# Approximate values from a learned model for real and hypothetical materials (not calculations)

ML-HSE06 hybrid DFT gives a Sb atom occupying a Sn lattice site (Sb_Sn) in tetragonal AgCuZnSnTe4 (space group I-4) (remark: further charges may be stable) a (0/+) level's depth below the conduction band minimum of 0.23 eV.
ML-r²SCAN with HSE06 band edges predicts that a N atom occupying an O lattice site (N_O) in spinel zinc rhodium oxide (remark: further charges may be stable) has a (0/+) level's depth below the conduction band minimum of 2.54 eV.
ML-HSE06 hybrid DFT predicts that a P atom occupying a S lattice site (P_S) in hexagonal BS (boron monosulfide) (space group P-6m2) (remark: further charges may be stable) has a (0/+) level's depth below the conduction band minimum of 3.03 eV.
ML-HSE06 hybrid DFT gives a P atom occupying a Cr lattice site (P_Cr) in tetragonal AgCuAuCrTe4 (space group I-4) (remark: further charges may be stable) a (0/+) level's depth below the conduction band minimum of 0.37 eV.
ML-r²SCAN+rVV10 with HSE06 band edges predicts that Sm on Ca's site in Ca2GaGeN (space group P21/m) (remark: further charges may be stable; 4f levels left out) has a (0/+) level's depth below the conduction band minimum of 0.02 eV.
ML-r²SCAN+rVV10 with HSE06 band edges gives Zn on Se's site in Zn2CdSe3 (space group P1) (remark: further charges may be stable) a (0/+) level's depth below the conduction band minimum of 0.67 eV.
ML-r²SCAN with HSE06 band edges gives a Se atom occupying an As lattice site (Se_As) in monoclinic Ti2Ir2BiAs (space group Pm) (remark: further charges may be stable) a (0/+) level's depth below the conduction band minimum of 0.04 eV.
ML-r²SCAN with HSE06 band edges predicts that In on S's site in NdPS (space group Pnma) (remark: further charges may be stable; 4f levels left out) has a (0/+) level's depth below the conduction band minimum of 0.17 eV.
ML-HSE06 hybrid DFT gives Zr on Ga's site in AgCd2GaSe4 (space group I-42m) (remark: further charges may be stable) a (0/+) level's depth below the conduction band minimum of 0.00 eV.
ML-HSE06 hybrid DFT predicts that an As atom occupying a Sn lattice site (As_Sn) in cubic MgSnF6 (magnesium hexafluorostannate) (space group Fm-3m) (remark: further charges may be stable) has a (0/+) level's depth below the conduction band minimum of 2.52 eV.
ML-HSE06 hybrid DFT gives Si on Al's site in InAl2As3 (space group Cc) (remark: further charges may be stable) a (0/+) level's depth below the conduction band minimum of 0.04 eV.
ML-HSE06 hybrid DFT predicts that interstitial H in Ba3Sb2O8 (space group R-3m) (remark: further charges may be stable) has a (0/+) level's depth below the conduction band minimum of 0.93 eV.
ML-HSE06 hybrid DFT gives a Mn atom occupying a Ga lattice site (Mn_Ga) in cubic Ga3AlAs4 (space group P-43m) (remark: further charges may be stable) a (0/+) level's depth below the conduction band minimum of 1.77 eV.
ML-DD-RSH-CAM gives a Br atom occupying a S lattice site (Br_S) in monoclinic HfS3 (hafnium trisulfide) (space group P2_1/m) (remark: further charges may be stable) a (0/+) level's depth below the conduction band minimum of 0.12 eV.
ML-r²SCAN with HSE06 band edges gives a Zr atom occupying a Sc lattice site (Zr_Sc) in trigonal ScAlTeO6 (space group P-31c) (remark: further charges may be stable) a (0/+) level's depth below the conduction band minimum of 1.04 eV.
ML-HSE06 hybrid DFT predicts that a F monovacancy (V_F) in tetragonal CsBF4 (caesium tetrafluoroborate) (space group P4_2/nmc) (remark: further charges may be stable) has a (0/+) level's depth below the conduction band minimum of 2.85 eV.
ML-r²SCAN with HSE06 band edges predicts that a Pd atom occupying a Ga lattice site (Pd_Ga) in rhombohedral HgGa4P4Se (space group R3m) (remark: further charges may be stable) has a (0/+) level's depth below the conduction band minimum of 1.45 eV.
ML-r²SCAN+rVV10 with HSE06 band edges predicts that a La atom occupying a Se lattice site (La_Se) in orthorhombic HgCd3Se4 (space group Pmn2_1) (remark: further charges may be stable) has a (0/+) level's depth below the conduction band minimum of 0.07 eV.
ML-HSE06 hybrid DFT gives an Al antisite on the Mg site (Al_Mg) in hexagonal Y3MgAlS7 (space group P6_3) (remark: further charges may be stable) a (0/+) level's depth below the conduction band minimum of 0.42 eV.
ML-HSE06 hybrid DFT predicts that a La atom occupying a Ca lattice site (La_Ca) in monoclinic Ca2MgO3 (space group P2/m) (remark: further charges may be stable) has a (0/+) level's depth below the conduction band minimum of 0.17 eV.
ML-r²SCAN with HSE06 band edges predicts that Zr on La's site in Ag2LaAlS4 (space group I-4) (remark: further charges may be stable) has a (0/+) level's depth below the conduction band minimum of 0.80 eV.
ML-r²SCAN+rVV10 with HSE06 band edges predicts that a N atom occupying a Si lattice site (N_Si) in orthorhombic Cu2BeSiTe2Se2 (space group Fmm2) (remark: further charges may be stable) has a (0/+) level's depth below the conduction band minimum of 0.87 eV.
ML-HSE06 hybrid DFT predicts that Nb on Si's site in Mg2Si2As3P (space group C2) (remark: further charges may be stable) has a (0/+) level's depth below the conduction band minimum of 1.13 eV.
ML-HSE06 hybrid DFT predicts that a Te atom occupying an As lattice site (Te_As) in tetragonal Nb4Co5As5 (space group I-4) (remark: further charges may be stable) has a (0/+) level's depth below the conduction band minimum of 0.04 eV.